| formula | symmetry | system | theory | remark | result |
|---|---|---|---|---|---|
| ScGe31O64 | C2 | - | ML-HSE06 | - | predicted band-gap energy 0.27 eV |
| Cd8Mg23InNTe31 | P1, no. 1 | - | ML-HSEsol | - | predicted band-gap energy 2.18 eV |
| Y2WO4(TeO3)2 | C2/c | - | ML-r²SCAN | - | mh 2.85 m_e |
| I-42d MgSiAs2(001)/I4/mmm Ba4As2O(001) junction | - | - | ML-r2SCAN+rVV10 with HSE06 band edges | - | barrier height for holes going from the film to the substrate -0.52 eV |
| Ba3ZrF10 | Cmcm | F vacancy | ML-DD-RSH-CAM | further charges may be stable | (0/+) defect level above the top of the valence band 8.85 eV |
| manganese | I-43m, no. 217 | Ti in dilute solid solution | ML-r²SCAN | - | E_sol relative to the pure solute element -0.53 eV |
| HfSn/SiGe(001) | - | - | ML-r²SCAN | - | interface energy per unit area 0.48 J m⁻² |
| Sr3In2P4 | C2/c | (101) surface, from the bulk band edges | ML-r²SCAN | - | ionization potential (IP) 3.74 eV |
| P4mm BaTiO3(110) on R-3m NaErS2(10-14) | - | - | ML-r2SCAN+rVV10 | this method failed a lab check | ideal work of separation 0.97 J m⁻² |
| C7H6ClNO | P21/c | - | ML-r2SCAN+rVV10 | - | formation energy per atom -0.17 eV atom⁻¹ |
| a-Zn0.56Ga0.25Te0.19 | - | - | ML-r2SCAN with HSE06's shift | a learned potential made the glass; this method failed a lab check | predicted band gap energy by the Tauc method 1.23 eV |
| Hf3Ge2/AlN(000-1) | - | - | ML-r²SCAN | - | interface energy per unit area 2.17 J m⁻² |